# Learned estimates of DFT results for known or invented materials (not simulated directly)

Calculations on KSiP$_{2}$O$_{9}$ (#141) (temp. 300 K) with ML-r²SCAN yield a κ$_{lat}$ without phonon-isotope scattering of 1.87 W m⁻¹ K⁻¹.